About these data: all values are estimated by a machine-learned model of the named method and are neither calculated nor measured. Some random noise has been added.

The ML-estimated r2SCAN number for the segregation energy (dopant energy at the best interface site minus that inside the semiconductor) of substitutional Ga at the boundary between Si(001) and a film of YGe (remark: an idealized interface) is about -1.2 eV.
ML-estimated r2SCAN predicts the segregation energy per dopant atom for a single C atom replacing Si at the buried interface of Ir-covered Si(111) (remark: an idealized interface) to be -1.2 eV.
Note that the ML-estimated r2SCAN segregation energy (best interface site versus semiconductor bulk, negative values favour pile-up) for the WNi4/Ge(111) heterointerface hosting an interstitial Nb atom (remark: an idealized interface) is -2.9 eV.
Entry for substitutional Be at the boundary between Si(110) and a film of RhSi (remark: an idealized interface): ML-estimated r2SCAN dopant segregation energy (positive if the dopant prefers the semiconductor interior to every interface site) = -2.7 eV.
ML-estimated r2SCAN | substitutional P at the Ge(110) face beneath a layer of Ir2Si (remark: an idealized interface) | dopant segregation energy (best interface site relative to the semiconductor interior, negative if the interface is preferred) | -1.19 eV
ML-estimated r2SCAN predicts the segregation energy (energy change on moving the dopant from inside the semiconductor to its most stable interface site) for the Be-on-Ge substitution at the PdGe/Ge(001) interface (remark: an idealized interface) to be about -0.86 eV.
Using ML-estimated r2SCAN, we find that the energy of segregation (dopant at the optimal interface site minus dopant in the semiconductor) for Sn substituting for Si at the junction of NbNi3 and Si(111) (remark: an idealized interface) is -0.4 eV.
[ML-estimated r2SCAN] The dopant segregation energy (positive if the dopant prefers the semiconductor interior to every interface site) for the amorphous Ta0.8Zr0.2O2.4/SiGe3(001) heterointerface hosting an interstitial C atom (remark: an idealized interface; a learned potential made the glass) is -3.20 eV.
The ML-estimated r2SCAN interfacial segregation energy (energy at the preferred interface site, taking the semiconductor interior as zero) for Se substituting for Si sitting between the HfMo2 film and the Si(110) surface (remark: an idealized interface) is about -2.53 eV.
The table lists the ML-estimated r2SCAN interface segregation energy (referenced to the dopant inside the semiconductor, negative if the best interface site attracts it) for an extra Nb atom between lattice sites at the boundary between Ge(110) and a film of Ni2Ge (remark: an idealized interface) as -3.17 eV.
Entry for one Be atom in place of a host Si atom at the La/Si(110) interface (remark: an idealized interface): ML-estimated r2SCAN segregation energy (negative when the best interface site is more stable than a site inside the semiconductor) = about -1.36 eV.
The ML-estimated r2SCAN result for the segregation energy (negative when the best interface site is more stable than a site inside the semiconductor) of one Sb atom in place of a host Si atom located at the Si(111)/YGa6 boundary (remark: an idealized interface) is -1.30 eV.
If ML-estimated r2SCAN is used for Be at a site normally held by Si sitting between the TaC film and the Si(110) surface (remark: an idealized interface), the resulting segregation energy (dopant energy at the best interface site minus that inside the semiconductor) is -1.45 eV.
If ML-estimated r2SCAN is used for the Pd interstitial at an interface site in the amorphous In0.8Nb0.2O1.7/Si(001) stack (remark: an idealized interface; a learned potential made the glass), the resulting energy of segregation (dopant at the optimal interface site minus dopant in the semiconductor) is -1.55 eV.
Evaluating the dopant segregation energy (positive if the dopant prefers the semiconductor interior to every interface site) for an interface between AgZn and Si(111) containing As substituting for Si (remark: an idealized interface) with ML-estimated r2SCAN gives -1.38 eV.
Result for Se on the Si sublattice placed at the IrO2-on-Si(001) interface (remark: an idealized interface), ML-estimated r2SCAN level, interfacial segregation energy (energy at the preferred interface site, taking the semiconductor interior as zero): -2.7 eV.
System: Sn on a host lattice site sitting between the V2C film and the Si(001) surface (remark: an idealized interface); functional: ML-estimated r2SCAN; interface segregation energy: about -0.1 eV.
The short answer is that the ML-estimated r2SCAN segregation energy (dopant energy at the best interface site minus that inside the semiconductor) for In occupying one Si site at the buried interface of amorphous Al0.9Mg0.1O1.45-covered SiGe(001) (remark: an idealized interface; a learned potential made the glass) is -0.03 eV.
